Approximate values from a learned model for possibly hypothetical materials (not simulated directly).

At the ML-r²SCAN level, CaZn4Si2 [P2/m] shows a mean sound speed of 3.1 km/s. According to ML-r²SCAN, hexagonal MoVGeC [No. 187] has a wavelength (dip in reflectance) of 443 nm. At the ML-r²SCAN level, orthorhombic DyCoSb2 [No. 72] shows an elastic constant (C44) of 45 GPa. At the ML-r²SCAN level, orthorhombic Ga2GeO5 [No. 63] shows an elastic constant (C44) of 72 GPa. At the ML-r²SCAN level, tetragonal Ta5Mn4Fe [No. 123] shows an elastic constant (C11) of 467 GPa. At the ML-r²SCAN level, tetragonal Y3Cu6NiAs4Pd3 [No. 84] shows an interband ε2 (3 eV) of 12. According to ML-r²SCAN, orthorhombic Y6In2Co9NiSe [No. 44] has a spin polarisation at Fermi level of -20 %. At the ML-r²SCAN level, trigonal U2CeN3 [No. 164] shows a magnetisation of 0.06 T. According to ML-revTPSS, cubic Ni2Rh3Ge [No. 227] has a density of 11 g/cm³. At the ML-r²SCAN level, triclinic AgSn2CuO2Se2 [No. 2] shows an electron density of states mass of 0.6 m_e. At the ML-r2SCAN+rVV10 level, Y3GaSe6 [Cmc21] shows a distance to the next valence band of 0.06 eV. At the ML-r²SCAN level, tetragonal Ru2GaB2 [No. 139] shows a wavelength (dip in reflectance) of 674 nm.